Estimates for ideal, clean interfaces

formula, method, remark, ideal work of separation [J/m2]
Ti2N(110)/NbO2(100) interface, ML-estimated r²SCAN+rVV10, this method failed a lab check: work of separation, 4.14
TaNi2(110)/PtSe2(0001) interface, ML-estimated r²SCAN+rVV10, -, 1.77
HfN(100)/Cu3Au(110) interface, ML-estimated r²SCAN+rVV10, -, 2.38
LuMg(100)/ScNi2(100) interface, ML-estimated r²SCAN+rVV10, -, 3.29
Re(0001) on Na2O(110) (antifluorite structure), ML-estimated r²SCAN+rVV10, this method failed a lab check: a work of adhesion's change between two substrates, 1.23
CuAu3(111)/hexagonal NbN(10-11) interface, ML-estimated r²SCAN+rVV10, -, 3.33
BeTe(111)A/RuGa2(001) interface, ML-estimated r²SCAN+rVV10, -, 1.37
P21/c MoO2(10-1) on R-3m AgScO2(0001), ML-estimated r²SCAN+rVV10, this method failed a lab check: work of separation, 0.99
cubic La(100)/Pd2Ge(11-21) interface, ML-estimated r²SCAN+rVV10, -, 2.76
P-3m1 NiTe2(0001) on P63/mmc Tc(10-10), ML-estimated r²SCAN+rVV10, -, 2.44
InSe(0001) [P-6m2]/TlInSe2(100) interface, ML-estimated r²SCAN+rVV10, -, 0.22
Ti(0001)/TaSi2(10−11) interface, ML-estimated r²SCAN+rVV10, "this method has passed no lab check, and failed one on pairs that react", 4.3
ZnSnF6(01-12)/AlGaN2(010) [wurtzite (10-10)] interface, ML-estimated r²SCAN+rVV10, -, 0.84
TaC(100)/LiI(100) interface, ML-estimated r²SCAN+rVV10, this method failed a lab check: work of separation, 0.42
NiAl(111)/AcH2(111) interface, ML-estimated r²SCAN+rVV10, -, 2.88
TbHg(111)/FePt(001) interface, ML-estimated r²SCAN+rVV10, -, 3.59
ZnSe(110)/CuBr(110) interface, ML-estimated r²SCAN+rVV10, -, 0.74
HfW2(111)/Ir4Si5(001) interface, ML-estimated r²SCAN+rVV10, -, 4.6
ScPt3(100)/NiSb(10-11) interface, ML-estimated r²SCAN+rVV10, -, 3.34
V2MoO8(010)/AgBr(111) interface, ML-estimated r²SCAN+rVV10, -, 0.64
Ti(10-10)/Pb(111) interface, ML-estimated r²SCAN+rVV10, -, 2.41
Rh(001)/ScN(001) interface, ML-estimated r²SCAN+rVV10, this method failed its lab check, 2.55
YB4(100)/AgCd2GaS4(100) interface, ML-estimated r²SCAN+rVV10, this method failed a lab check: work of separation, 1.96
Pm-3m YbPd(110) on Pnnm NiSb2(101), ML-estimated r²SCAN+rVV10, -, 1.9
Mg(0001)/GdSb(100) interface, ML-estimated r²SCAN+rVV10, -, 1.2
Pm-3m NiAl(111) on Pnma BaCO3(100), ML-estimated r²SCAN+rVV10, this method failed a lab check: work of separation, 0.84
YAg(100)/MgCu2(100) interface, ML-estimated r²SCAN+rVV10, -, 2.82
WC(11-20)/LaInO3(110) interface, ML-estimated r²SCAN+rVV10, this method failed a lab check: work of separation, 2.8
Ag(111)/cubic GaN(110) interface, ML-estimated r²SCAN+rVV10, this method failed a lab check: work of separation, 1.27
P-6m2 GaSe(0001) on F-43m BAs(110), ML-estimated r²SCAN+rVV10, -, 0.28
FePt(001)/Ta6S(001) interface, ML-estimated r²SCAN+rVV10, -, 4.84
NbRh3(100)/Tm(10-10) interface, ML-estimated r²SCAN+rVV10, -, 4.46